Machine-learning estimates

ML-DFT-r2SCAN gives orthorhombic Ba5Pd4S2 (Immm) an E_f of -1.16 eV/atom.

ML-PBE0 gives HfSn2O6 (P21/c) (remark: without LO-TO splitting) a highest Γ-point phonon frequency of 791 1/cm.

ML-DFT-r2SCAN predicts that defect chalcopyrite ZnIn2Se4 has an electronic part of the relative permittivity at the r²SCAN level of 6.82.

ML-r2SCAN+rVV10 with HSE06 band edges predicts that a strontium(111) coating on Si-terminated lanthanum oxyorthosilicate (010) has an E_c − E_F at the interface of 1.04 eV.